Rough figures, taken from calculations and perturbed at random

Formula	Case	Theory	Remark	Result
rutile SnO2	complex of Al in place of one Sn atom and N replacing an O atom	approximate HSE06	Al_Sn–N_O(+3) has rearranged away from the named sites	+3/-1 level relative to the VBM 1.87 eV
β-Ga2O3	N_O-S_O pair	approximate HSE06	-	position of the +1/-1 level above the VBM 2.97 eV
α-Al2O3	C at a site normally held by Al adjacent to one Mg atom in place of a host Al atom	approximate HSE06	C_Al–Mg_Al(-4) has rearranged away from the named sites; the host may rearrange around C_Al–Mg_Al(-4); C_Al–Mg_Al(-4) may not be converged; C_Al–Mg_Al(-5) has rearranged away from the named sites; the host may rearrange around C_Al–Mg_Al(-5); some electrons of C_Al–Mg_Al(-5) may be the host's own; C_Al–Mg_Al(-5) may not be converged	position of the -4/-5 level above the VBM 7.9 eV
alpha-quartz GeO2	substitutional N on the O sublattice	approximate HSE06	-	0/-1 level relative to the VBM 3.62 eV